Estimates from a network trained on simulations for materials that may not exist (not simulated directly).

1. BaAl2Si2HgSe9 (space group Pca21): ML-r2SCAN Tr(κ_L)/3 of the isotopically pure material at 300 K (BTE, r2SCAN functional) 0.50 W m-1 K-1
2. MgAg2O2 (space group P41212), temperature: 300: ML-r2SCAN Tr(κ_L)/3 of the isotopically pure material at 300 K (BTE, r2SCAN functional) 4.2 W m-1 K-1
3. TiFeBiPbO6 (space group Imm2), at a temperature of 300 K: ML-r2SCAN lattice thermal conductivity κ_pure of isotopically pure material 1.84 W m-1 K-1
4. AgLiZnSiTe4 (space group R-3), at 300 K: ML-r2SCAN+rVV10 lattice thermal conductivity κ_pure of isotopically pure material 1.27 W m-1 K-1